Within ML-r2SCANh, InGa₅S₆ (Cm, #8) is found to have a high-frequency dielectric constant of 6.02.
KNaSe (P4/nmm, #129) was studied in ML-HSE06, where its high-frequency dielectric constant equals 3.49.
Within ML-r2SCAN+U and HSE06, Ce2Ti2SiO9 (C2/m) is found to have a high-frequency dielectric constant of 4.30.
Al3CdAg2GeS7 (Pmn21) was studied in ML-HSE06, on the structure from r2SCAN, where its ε∞ (HSE06) equals 5.66.
Within ML-r2SCAN, Si₄₁N₃₉ (Cm, #8) is found to have an electronic part of the relative permittivity at the r²SCAN level of 5.60.
Sn(SeO4)2 (P-3) was studied in ML-r2SCAN, where its high-frequency dielectric constant equals 2.98.
Within ML-HSE06, VMoO₅ (vanadyl molybdate) (P1, #1) is found to have a high-frequency dielectric constant of 5.30.
Sr2HgTe2 (P4/nmm) was studied in ML-r2SCAN, where its electronic part of the relative permittivity at the r²SCAN level equals 7.98.